Estimated by a model fitted to DFT

{"compound": "HfO2", "space_group": "Pca21", "system": "complex of substitutional Be on the Hf site and W at a site normally held by Hf at nearest-neighbour separation", "method": "surrogate HSE06", "binding energy (positive if they attract) (Be_Hf(-2) + W_Hf(-3) → Be_Hf–W_Hf(-5)) [eV]": -0.53}
{"compound": "4H-SiC", "system": "C replacing a Si atom paired with Mo on the C site", "method": "ML-predicted HSE06", "complex binding energy for total charge 0 [eV]": 2.26}